Estimates from a network trained on simulations.

1. NdMn₄B₄ [No. 86]: ML-r2SCAN meta-GGA average sound velocity 4.54 km/s
2. V2P10Ru [C2/m]: ML-r2SCAN meta-GGA maximum local moment m_max 1.32 Bohr magnetons